* KTaO3/BaxPb1−xSnO3 (x = 0.5) on a (001) PrScO3 substrate: an ML model of a dielectric-dependent hybrid + spin-orbit coupling (remark: this method failed a lab check) barrier height for holes going from the first layer to the second layer -0.13 eV
* β-In0.5Ga1.5O3/β-Ga2O3 on β-Sc2S3(010): an ML model of a dielectric-dependent hybrid + spin-orbit coupling (remark: this method failed a lab check) barrier height for holes going from the first layer to the second layer 0.13 eV